At the ML-hybrid DFT (HSE06) level, a (100) slab of Sc2SnSe5 (P21212) (from the bulk band edges) shows a valence band maximum below the vacuum level of 6.03 eV.

At the ML-DFT (r2SCAN) level, a (31-1) slab of Li2Pb3NpS6 (C2/m) (from the bulk band edges) shows a valence band maximum below the vacuum level of 4.99 eV.

According to ML-hybrid DFT (HSE06), a (011) slab of CuSeP (I212121) (from the bulk band edges) has a valence band maximum below the vacuum level of 5.27 eV.

At the ML-DFT (r2SCAN) level, a (112) slab of LaPO4 (lanthanum phosphate) (Cmcm) (from the bulk band edges) shows a valence band maximum below the vacuum level of 7.44 eV.

According to ML-hybrid DFT (HSE06), the (101) surface of CoAl4Bi2O10 (I4/mcm) (from the bulk band edges) has a valence band maximum below the vacuum level of 6.37 eV.

At the ML-hybrid DFT (HSE06) level, a (100) slab of CsLa2CuSe4 (Cmcm) (from the bulk band edges) shows a valence band maximum below the vacuum level of 4.78 eV.

According to ML-DFT (r2SCAN), a (110) slab of Ag2MgSiS4 (Pmn21) (from the bulk band edges) has a valence band maximum below the vacuum level of 5.68 eV.

According to ML-hybrid DFT (HSE06), a (010) slab of Ca2AsF (Cmce) (from the bulk band edges) has a valence band maximum below the vacuum level of 3.14 eV.

At the ML-hybrid DFT (HSE06) level, a (10-1) slab of CrPd(PO4)2 (P21/m) (from the bulk band edges) shows a valence band maximum below the vacuum level of 8.66 eV.

At the ML-hybrid DFT (HSE06) level, the (10-11) surface of Ba3Rh2H12 (P-3m1) (from the bulk band edges) shows a valence band maximum below the vacuum level of 5.59 eV.

At the ML-DFT (r2SCAN) level, a (010) slab of Ca3GaN3 (P21/c) (from the bulk band edges) shows a valence band maximum below the vacuum level of 3.37 eV.

At the ML-r²SCAN+U level, a (11-20) slab of SrCoRuO6 (P312) (from the bulk band edges) shows a valence band maximum below the vacuum level of 6.19 eV.

At the ML-DFT (r2SCAN) level, the (311) surface of Pd2SiO4 (Fd-3m) (from the bulk band edges) shows a valence band maximum below the vacuum level of 5.81 eV.

According to ML-hybrid DFT (HSE06), a (0001) slab of Mg2ScCr3Se8 (R-3m) (from the bulk band edges) has a valence band maximum below the vacuum level of 5.82 eV.

At the ML-DFT (r2SCAN) level, a (101) slab of Nb2SiO7 (C2) (from the bulk band edges) shows a valence band maximum below the vacuum level of 8.22 eV.

At the ML-DFT (r2SCAN) level, a (21-30) slab of Na3HfF7 (P63/mmc) (from the bulk band edges) shows a valence band maximum below the vacuum level of 8.14 eV.

At the ML-r²SCAN+rVV10 level, a (01-11) slab of BaF2 (barium fluoride) (P-3m1) (from the bulk band edges) shows a valence band maximum below the vacuum level of 7.64 eV.

According to ML-hybrid DFT (HSE06), a (131) slab of K4Sn6HgAs2Au2 (Cmcm) (from the bulk band edges) has a valence band maximum below the vacuum level of 3.81 eV.

At the ML-hybrid DFT (HSE06) level, a (10-2) slab of Bi4Zr3O12 (P-1) (from the bulk band edges) shows a valence band maximum below the vacuum level of 5.98 eV.

At the ML-DFT (r2SCAN) level, a (0001) slab of palmierite-type barium phosphate (from the bulk band edges) shows a valence band maximum below the vacuum level of 4.55 eV.

According to ML-r²SCAN+rVV10, a (11-2) slab of InSbS3 (P21/m) (from the bulk band edges) has a valence band maximum below the vacuum level of 5.76 eV.

At the ML-hybrid DFT (HSE06) level, the (401) surface of CdSiTe3 (C2221) (from the bulk band edges) shows a valence band maximum below the vacuum level of 5.72 eV.

At the ML-DFT (r2SCAN) level, a (111) slab of SrHfSnS5 (Pbam) (from the bulk band edges) shows a valence band maximum below the vacuum level of 5.87 eV.

According to ML-DFT (r2SCAN), the (10-3) surface of Li12HfU2Cu2O17 (P21) (from the bulk band edges) has a valence band maximum below the vacuum level of 5.67 eV.

According to ML-DFT (r2SCAN), a (0001) slab of Ba2SnTe3 (P-3m1) (from the bulk band edges) has a valence band maximum below the vacuum level of 4.83 eV.

At the ML-DFT (r2SCAN) level, the (210) surface of AlSb (F-43m) (from the bulk band edges) shows a valence band maximum below the vacuum level of 5.06 eV.

According to ML-hybrid DFT (HSE06), a (110) slab of Li2BeSiO4 (lithium beryllium silicate) (I-4) (from the bulk band edges) has a valence band maximum below the vacuum level of 8.38 eV.

At the ML-r²SCAN+rVV10 level, a (101) slab of Ca3NbP3O (Pnma) (from the bulk band edges) shows a valence band maximum below the vacuum level of 4.06 eV.

At the ML-DFT (r2SCAN) level, a (010) slab of BaSr(O2)2 (C2/c) (from the bulk band edges) shows a valence band maximum below the vacuum level of 4.04 eV.

According to ML-hybrid DFT (HSE06), a (105) slab of Ba3Sn2 (P43212) (from the bulk band edges) has a valence band maximum below the vacuum level of 2.55 eV.

At the ML-hybrid DFT (HSE06) level, a (11-1) slab of Sr2BiAlO6 (P21/c) (from the bulk band edges) shows a valence band maximum below the vacuum level of 6.17 eV.

According to ML-hybrid DFT (HSE06), a (001) slab of Ca3PbS4 (I4/mmm) (from the bulk band edges) has a valence band maximum below the vacuum level of 4.34 eV.